Rough figures, taken from calculations and perturbed at random.

Evaluating the E$_{mig}$ within the (0 0 1) plane for vacancy-assisted diffusion of substitutional Zr on La sites in hexagonal lanthanum oxide (q = -2) with approximate DFT-r2SCAN gives about 1.7 eV.
For vacancy-assisted diffusion of substitutional N on O sites in wurtzite beryllium oxide (q = +1), the approximate DFT-r2SCAN E$_{mig}$ within the (0 0 1) plane is 2.14 eV.
Based on approximate DFT-HSE06, the E$_{mig}$ within the (0 0 1) plane for interstitial Si diffusion in hexagonal boron nitride (q = +2) is estimated at 0.59 eV.
Based on approximate DFT-HSE06, the 3D migration energy barrier E$_{m}$ for interstitial Pd diffusion in ordered zinc-blende Si$_{0.5}$Ge$_{0.5}$ (q = 0) is estimated at about 0.27 eV.
Within the approximate DFT-HSE06 approximation, the 3D migration energy barrier E$_{m}$ for Ti migration by the vacancy mechanism in GaSb (F-43m, zinc-blende, on Ga's site, paired with a vacancy of Ga, charge -2) takes the value 1.8 eV.
This section concerns interstitial S diffusion in anatase titanium dioxide (q = +2), whose 3D migration energy barrier E$_{m}$ in approximate DFT-r2SCAN is about 0.85 eV.
In approximate DFT-HSE06, the migration energy (E$_{m}$) parallel to [0 1 0] associated with vacancy-assisted diffusion of substitutional Ga on Zr sites in monoclinic zirconia (q = -5) (remark: The guest and the vacancy have formal charges of one sign, so they may repel, and be kept together only by the definition) is 2.6 eV.
Density functional theory with approximate DFT-HSE06 puts the 3D migration energy barrier E$_{m}$ for interstitial Cl diffusion in zinc-blende indium phosphide (q = -1) at about 0.64 eV.
Applied to interstitial Ag diffusion in zinc-blende boron nitride (q = 0, unpaired electrons: 1), approximate DFT-r2SCAN gives the 3D migration energy barrier E$_{m}$ as 2.89 eV.
Property: 3D migration energy barrier E$_{m}$; system: Mg migration by the interstitial mechanism in GaP (F-43m, zinc-blende, charge +2); approximate DFT-r2SCAN value: 0.4 eV.
Turning to interstitial Ni diffusion in zinc-blende ZnTe (q = +1, unpaired electrons: 1) (remark: By the program's test, r2SCAN's top is a crossing of two electronic states, and not a smooth saddle), the approximate DFT-r2SCAN 3D migration energy barrier E$_{m}$ amounts to about 0.79 eV.
